# Predictions of a model fitted to DFT (not first-principles results)

Task: estimate the ML-r2SCAN with HSE06 band edges result for Sr vacancy in Ba2Sr3InRhO8 [P3m1] (in the growth that favours it most) (remark: further charges may be stable).
Answer: formation energy with the Fermi level at midgap 0.33 eV

Task: estimate the ML-r2SCAN with HSE06 band edges result for interstitial Ca in Ca4(O2)F6 [P63/mmc] (in the growth that favours it most) (remark: further charges may be stable).
Answer: formation energy with the Fermi level at midgap 3.94 eV

Q: What does ML-r2SCAN with HSE06 band edges give for a substitutional S impurity at the N site in Ca3VN3 [Cmcm, #63] (in the growth environment that most promotes this defect) (remark: further charges may be stable)?
A: The formation energy with the Fermi level at midgap is 1.85 eV.

Task: estimate the ML model of the study of a defect (r2SCAN, against HSE06's band edges) result for a substitutional N impurity at the O site in PbPtTeO6 [P-31c, #163] (remark: further charges may be stable).
Answer: defect formation energy (DFE) with EF at the center of the band gap, under defect-favoring growth conditions 3.56 eV